ML-r²SCAN+rVV10 with HSE06 band edges predicts that the orthorhombic Rb2PtS2(011)/monoclinic SrSiO3(11-1) heterointerface has a valence offset (film less substrate) of 3.8 eV.

ML-r²SCAN+rVV10 with HSE06 band edges predicts that the tetragonal CuAlSe2(101)/cubic Cu3NbS4(110) heterointerface has a valence offset (film less substrate) of 0.4 eV.

ML-r²SCAN+rVV10 with HSE06 band edges predicts that the cubic PbS(100)/rhombohedral CaPdF6(01-12) heterointerface has a valence offset (film less substrate) of 3.8 eV.

ML-r²SCAN+rVV10 with HSE06 band edges gives the trigonal La2O2S(01-11)/orthorhombic Sb2S3(100) heterointerface a valence offset (film less substrate) of -0.6 eV.

ML-r²SCAN+rVV10 with HSE06 band edges predicts that the tetragonal HfO2(100)/orthorhombic PbO(100) heterointerface has a valence offset (film less substrate) of -0.9 eV.

ML-r²SCAN+rVV10 with HSE06 band edges gives the tetragonal SrO2(001)/tetragonal NiF2(100) heterointerface a valence offset (film less substrate) of 3.1 eV.

ML-r²SCAN+rVV10 with HSE06 band edges predicts that the orthorhombic La3TaO7(001)/cubic BaTe(100) heterointerface has a valence offset (film less substrate) of -2.1 eV.

ML-r²SCAN+rVV10 with HSE06 band edges gives the triclinic Te3SeO8(001)/tetragonal SnO2(100) heterointerface, fit 2 a valence offset (film less substrate) of 1.3 eV.